* Sr16Cu7CrO28 in P1: ML-HSE06 predicted band gap 1.42 eV
* Na₂SnCdI₃Br₃ in R3: ML-r²SCAN+rVV10 elastic shear modulus 6.9 GPa
* Pb₀.₅Ba₀.₅TiO₃/SrGe₀.₂₅Ti₀.₇₅O₃ heterostructure (substrate: KTa₀.₂₅Nb₀.₇₅O₃(001)): an ML model of a dielectric-dependent hybrid with spin–orbit coupling (remark: this method failed a lab check) valence band offset (first layer relative to the second layer) 0.66 eV
* Ni₂Al₂O₅ in Pmna: ML-r²SCAN predicted band gap 2.03 eV
* CsNaMg₂Sb₂ in P4mm: ML-r²SCAN+rVV10 average electron effective mass 0.29 m_e
* wurtzite-type ZnO(10−10)/Sb(0001) interface: ML-r²SCAN+rVV10 (remark: this method failed a lab check) work of interfacial separation per unit area 0.58 J/m^2
* TaSe₄ in R-3m, (10-14) surface: ML-r²SCAN workfunction 4.92 eV
* LuYGaSbO₇ in Imma, (110) surface, from the bulk band edges: ML-HSE06 VBM depth below vacuum 7.27 eV
* Ga₀.₆₈₇₅In₀.₃₁₂₅As/Al₀.₄₃₇₅In₀.₅₆₂₅As heterostructure (substrate: In₀.₃₁₂₅Ga₀.₆₈₇₅As(110)): ML-HSE06 with spin–orbit coupling (remark: this method failed a lab check) conduction band offset (second layer relative to the first layer) 0.42 eV
* LaRh₃Cu₂ in Imma: ML-r²SCAN ρ(300 K) 32.1 μΩ cm
* GaSb₀.₈₁₂₅As₀.₁₈₇₅/InSb₀.₁₂₅As₀.₈₇₅ heterostructure (substrate: InP(001)): ML-HSE06 with spin–orbit coupling (remark: this method failed a lab check) valence band offset (first layer relative to the second layer) 0.35 eV
* monolayer SnSe₂/CoSi₂(110) interface: ML-r²SCAN+rVV10 with HSE06 band edges (remark: this method failed a lab check) n-SBH 0.29 eV
* SrCa2Mg4Zn2Sb6 in Cm, (010) surface, from the bulk band edges: ML-HSE06 VBM depth below vacuum 4.12 eV
* PrB2O4Br in Ima2, (010) surface: ML-r²SCAN+rVV10 (remark: 4f levels left out) VBM depth below vacuum 7.26 eV
* GeO₂(110) (rutile type)/In(101) interface: ML-r²SCAN+rVV10 (remark: this method failed a lab check) work of interfacial separation per unit area 1.02 J/m^2
* monolayer PbI2 on Td-WTe2: ML-r²SCAN+rVV10 work per unit area to rigidly separate the interface 0.19 J/m^2